# Neural-network predictions for possibly hypothetical materials (not calculations)

With ML-HSE06+SOC, we obtain for the junction between Zn₀.₁₂₅Mg₀.₈₇₅S and Si₀.₈₇₅Sn₀.₁₂₅ on InP(001) (remark: this method failed a lab check) a CBO (Si₀.₈₇₅Sn₀.₁₂₅ − Zn₀.₁₂₅Mg₀.₈₇₅S) of -0.80 eV.

Calculations on the junction between InAs₀.₁₂₅P₀.₈₇₅ and Al₀.₉₃₇₅Ga₀.₀₆₂₅As₀.₆₈₇₅Sb₀.₃₁₂₅ on GaAs(110) with ML-HSE06+SOC (remark: this method failed a lab check) yield a CBO (Al₀.₉₃₇₅Ga₀.₀₆₂₅As₀.₆₈₇₅Sb₀.₃₁₂₅ − InAs₀.₁₂₅P₀.₈₇₅) of 0.21 eV.